{"formula": "Sr2SnHfO6", "sg": "Fm-3m", "xc": "ML-r2SCAN", "ratio of bulk modulus to shear modulus": 1.71}
{"formula": "Sr2CuSb2", "sg": "C2/m", "xc": "ML-r2SCAN+rVV10", "ratio of bulk modulus to shear modulus": 1.57}
{"formula": "Cd2TeS", "sg": "R3m", "xc": "ML-r2SCAN+rVV10", "ratio of bulk modulus to shear modulus": 3.64}
{"formula": "Sr2Sb", "sg": "I4/mmm", "xc": "ML-r2SCAN+rVV10", "ratio of bulk modulus to shear modulus": 1.35}
{"formula": "Bi3P3RuRh2", "sg": "C2/m", "xc": "ML-r2SCAN", "ratio of bulk modulus to shear modulus": 1.99}
{"formula": "MoRhPtCu", "sg": "F-43m", "xc": "ML-r2SCAN", "ratio of bulk modulus to shear modulus": 3.02}
{"formula": "TiWPd", "sg": "P4/nmm", "xc": "ML-r2SCAN", "ratio of bulk modulus to shear modulus": 2.49}
{"formula": "ScCuSb", "sg": "F-43m", "xc": "ML-r2SCAN", "ratio of bulk modulus to shear modulus": 2.17}
{"formula": "MnAs3O9", "sg": "C2/c", "xc": "ML-r2SCAN+U", "ratio of bulk modulus to shear modulus": 1.57}
{"formula": "MoTi2P4", "sg": "P-3m1", "xc": "ML-r2SCAN", "ratio of bulk modulus to shear modulus": 1.47}
{"formula": "CaLa4InAgSe9", "sg": "Cm", "xc": "ML-r2SCAN+rVV10", "ratio of bulk modulus to shear modulus": 2.48}
{"formula": "Mg2AlBi", "sg": "P4/mmm", "xc": "ML-r2SCAN", "ratio of bulk modulus to shear modulus": 3.31}
{"formula": "Ti3Tl", "sg": "Pm-3m", "xc": "ML-r2SCAN", "ratio of bulk modulus to shear modulus": 1.96}
{"formula": "La4ZnCu8Sb6As", "sg": "R-3m", "xc": "ML-r2SCAN", "ratio of bulk modulus to shear modulus": 2.49}
{"formula": "Cu3GaCr8Te16", "sg": "R3m", "xc": "ML-r2SCAN", "ratio of bulk modulus to shear modulus": 2.45}
{"formula": "Ca3RhO6", "sg": "R-3", "xc": "ML-r2SCAN", "ratio of bulk modulus to shear modulus": 2.55}
{"formula": "YPO3", "sg": "C2/c", "xc": "ML-r2SCAN+U", "ratio of bulk modulus to shear modulus": 2.13}
{"formula": "Mg2Ag3CrGa4", "sg": "F-43m", "xc": "ML-r2SCAN", "ratio of bulk modulus to shear modulus": 2.79}
{"formula": "C3Cu4Au2", "sg": "C2/m", "xc": "ML-r2SCAN", "ratio of bulk modulus to shear modulus": 3.24}
{"formula": "ReGa2", "sg": "P6/mmm", "xc": "ML-r2SCAN", "ratio of bulk modulus to shear modulus": 2.02}
{"formula": "Ho3Cd4Ni12SnRh2", "sg": "R-3m", "xc": "ML-r2SCAN", "ratio of bulk modulus to shear modulus": 2.48}
{"formula": "GdNi5Si3", "sg": "Pnma", "xc": "ML-r2SCAN", "ratio of bulk modulus to shear modulus": 2.34}
{"formula": "Rb2Ta3O5Cl7", "sg": "C2/c", "xc": "ML-r2SCAN", "ratio of bulk modulus to shear modulus": 2.04}
{"formula": "HfMg2Ni3", "sg": "P4/mmm", "xc": "ML-r2SCAN", "ratio of bulk modulus to shear modulus": 2.39}
{"formula": "SrY2Mo3", "sg": "P-3m1", "xc": "ML-r2SCAN", "ratio of bulk modulus to shear modulus": 2.12}
{"formula": "lithium selenogallate (LiGaSe2)", "sg": "Pm", "xc": "ML-r2SCAN+rVV10", "ratio of bulk modulus to shear modulus": 2.08}
{"formula": "Ta2Mg", "sg": "Pnma", "xc": "ML-r2SCAN", "ratio of bulk modulus to shear modulus": 2.37}
{"formula": "La2PtZn3Ge4", "sg": "P-4m2", "xc": "ML-r2SCAN", "ratio of bulk modulus to shear modulus": 2.73}
{"formula": "LaV30Ru2Rh2", "sg": "P4mm", "xc": "ML-r2SCAN", "ratio of bulk modulus to shear modulus": 3.27}
{"formula": "Ag14P3Pd2Pt18", "sg": "P-3m1", "xc": "ML-r2SCAN", "ratio of bulk modulus to shear modulus": 3.81}
{"formula": "Zr2CoPt", "sg": "P4/mmm", "xc": "ML-r2SCAN", "ratio of bulk modulus to shear modulus": 3.41}
{"formula": "Pd11V6O26", "sg": "P-1", "xc": "ML-r2SCAN", "ratio of bulk modulus to shear modulus": 2.76}